# Output of a DFT surrogate for possibly hypothetical materials (not simulated directly)

With ML-r2SCAN, we obtain for amorphous W76Ti24 (remark: a learned potential made the glass) a mass density ρ$_m$ of 15.30 g/cm³. With ML-r2SCAN with hybrid band edges, we obtain for the amorphous Hf$_{0.6}$Y$_{0.4}$O$_{1.8}$–GaP interface (remark: a learned potential made the glass; this method failed a lab check) a conduction band offset ΔE$_c$ (positive if lower in the semiconductor) of 1.45 eV.